Surrogate-model predictions

Compound & Functional & Remark & Work of separation [J/m²] \\
\hline
orthorhombic ZrGe₂(010) deposited on monoclinic Cu₂GeSe₃(010) & ML-estimated r2SCAN+rVV10 & this method failed a lab check: work of separation & 1.83 \\